A fitted model's guesses for materials that may not exist.

According to ML-r2SCAN+rVV10 with HSE06 band edges, ML MoSSe (Se side down) supported on Ir(111) (remark: this method failed a lab check) has an electron Schottky barrier of 1.02 eV. According to ML-r2SCAN+rVV10 with HSE06 band edges, ML Sb$_2$Te$_3$ supported on NbC(100) (remark: this method failed a lab check) has an electron Schottky barrier of -0.37 eV. According to ML-r2SCAN+rVV10 with HSE06 band edges, ML HfSe$_2$ supported on Pd(110) (remark: this method failed a lab check) has an electron Schottky barrier of 0.40 eV. At the ML-r2SCAN+rVV10 with HSE06 band edges level, monolayer BiOI on 1T-TaSe2 (remark: this method failed a lab check) shows an electron Schottky barrier of 0.20 eV.